Estimated by a model fitted to DFT

| Compound | Functional | Remark | Work of separation per unit area [J/m²] |
|---|---|---|---|
| LaBO3(101)/NaI(100) | ML-r²SCAN+rVV10 | - | 0.4 |
| ScB2(10-11)/Al(111) | ML-r²SCAN+rVV10 | - | 2.5 |
| Pmmn Cu3Sn(001) on Pm-3n Nb3Au(100) | ML-r²SCAN+rVV10 | - | 3 |
| KO(110)/BeF2(10-11) | ML-r²SCAN+rVV10 | - | 1.2 |
| P63/mcm Sc5Si3(10-10) on Fm-3m Na2S(111) | ML-r²SCAN+rVV10 | this method failed a lab check: work of separation | 0.9 |
| FeAs2(010)/InF3(0001) | ML-r²SCAN+rVV10 | - | 0.3 |
| C2/m SrBi2O4(100) on Fddd Ag2SeO4(011) | ML-r²SCAN+rVV10 | - | 0.5 |
| Ir2P(111)/Ti5Se4(100) | ML-r²SCAN+rVV10 | - | 1.8 |
| Fm-3m Th(100) on Pm-3m MgAu(110) | ML-r²SCAN+rVV10 | - | 2.2 |
| Mo2N(101)/ZnTe(110) | ML-r²SCAN+rVV10 | this method failed a lab check: work of separation | 2.1 |
| NbB(111)/SnWO4(010) | ML-r²SCAN+rVV10 | this method failed a lab check: work of separation | 1.2 |
| YCuS2(100)/GdInO3(10-10) | ML-r²SCAN+rVV10 | - | 1.3 |